KLuTe2 (space group R-3m)
functional: ML-r2SCAN
remark: without LO-TO splitting
ω_max(Γ): 154 1/cm

Y5AlC6O21 (space group C2, monoclinic)
functional: ML-PBE0
remark: without LO-TO splitting
ω_max(Γ): 1580 1/cm

Y2TiO5 (space group C2/c)
functional: ML-r2SCAN
remark: without LO-TO splitting
ω_max(Γ): 778 1/cm

Ta2Cu3Mo2S3 (space group R-3c, rhombohedral)
functional: ML-r2SCAN
remark: without LO-TO splitting
ω_max(Γ): 390 1/cm

NaBr (space group C2)
functional: ML-r2SCAN
remark: without LO-TO splitting
ω_max(Γ): 170 1/cm

ordered CuGeAs0.5P1.5 (space group C2, monoclinic)
functional: ML-r2SCAN
remark: without LO-TO splitting
ω_max(Γ): 366 1/cm

GdAgO3 (space group Pnma, orthorhombic)
functional: ML-r2SCAN
remark: without LO-TO splitting
ω_max(Γ): 611 1/cm

potassium iron(III) pyrophosphate (space group Pna21, orthorhombic)
functional: ML-r2SCAN+U
remark: without LO-TO splitting
ω_max(Γ): 1259 1/cm

magnesium chromate (space group P-1, triclinic)
functional: ML-r2SCAN0
remark: without LO-TO splitting
ω_max(Γ): 1068 1/cm

SrRu3(PN4)3 (space group Imma)
functional: ML-r2SCAN+U
remark: without LO-TO splitting
ω_max(Γ): 1255 1/cm

BaGeP4O13 (space group C2/m, monoclinic)
functional: ML-r2SCAN
remark: without LO-TO splitting
ω_max(Γ): 1322 1/cm

Ho2PRu2O8 (space group R-3, rhombohedral)
functional: ML-r2SCANh
remark: without LO-TO splitting
ω_max(Γ): 971 1/cm

ordered Zr0.875Ti0.125O2 (space group P-1, triclinic)
functional: ML-HSE06
remark: without LO-TO splitting
ω_max(Γ): 794 1/cm

Sc6InBiTe12 (space group P-3)
functional: ML-r2SCAN+rVV10
remark: without LO-TO splitting
ω_max(Γ): 243 1/cm

In32BiP31 (space group P-43m, cubic)
functional: ML-r2SCAN+rVV10
remark: without LO-TO splitting
ω_max(Γ): 348 1/cm

BaSr2TiO5 (space group P4/ncc, tetragonal)
functional: ML-r2SCANh
remark: without LO-TO splitting
ω_max(Γ): 798 1/cm

BiCdO2I (space group P4mm, tetragonal)
functional: ML-r2SCAN
remark: without LO-TO splitting
ω_max(Γ): 473 1/cm

tin(IV) iodate (space group P-1, triclinic)
functional: ML-r2SCAN
remark: without LO-TO splitting
ω_max(Γ): 846 1/cm

YS(S2) (space group C2/m, monoclinic)
functional: ML-r2SCAN+rVV10
remark: without LO-TO splitting
ω_max(Γ): 564 1/cm

Li2Zr(CO3)(TaO4) (space group P21, monoclinic)
functional: ML-r2SCAN+U
remark: without LO-TO splitting
ω_max(Γ): 1602 1/cm

Ba7Mg7C2N12 (space group R-3, rhombohedral)
functional: ML-r2SCAN
remark: without LO-TO splitting
ω_max(Γ): 1889 1/cm

potassium silver carbonate (space group Ibca, orthorhombic)
functional: ML-r2SCAN+rVV10
remark: without LO-TO splitting
ω_max(Γ): 1498 1/cm

SrCa2Al2In4Se12 (space group P21, monoclinic)
functional: ML-r2SCANh
remark: without LO-TO splitting
ω_max(Γ): 392 1/cm

TlTeO2F4 (space group Cmmm)
functional: ML-r2SCAN
remark: without LO-TO splitting
ω_max(Γ): 865 1/cm

ordered Cs0.75K2.25RhO3 (space group P3m1, trigonal)
functional: ML-r2SCAN+U
remark: without LO-TO splitting
ω_max(Γ): 718 1/cm

Cu2MnSrTe2Se2 (space group C2, monoclinic)
functional: ML-r2SCAN+rVV10
remark: without LO-TO splitting
ω_max(Γ): 234 1/cm

Co2PdF6 (space group Cm)
functional: ML-r2SCAN+U
remark: without LO-TO splitting
ω_max(Γ): 527 1/cm

Sr2BePd3Se8O (space group C2/m, monoclinic)
functional: ML-r2SCAN
remark: without LO-TO splitting
ω_max(Γ): 845 1/cm

BaTaTeO6 (space group P-31c, trigonal)
functional: ML-r2SCAN
remark: without LO-TO splitting
ω_max(Γ): 692 1/cm

Li3TeF (space group Pm-3m, cubic)
functional: ML-r2SCAN
remark: without LO-TO splitting
ω_max(Γ): 326 1/cm

yttrium metaphosphate (space group C2221, orthorhombic)
functional: ML-r2SCAN
remark: without LO-TO splitting
ω_max(Γ): 1315 1/cm

NaTlIn2F8 (space group P21, monoclinic)
functional: ML-r2SCAN
remark: without LO-TO splitting
ω_max(Γ): 520 1/cm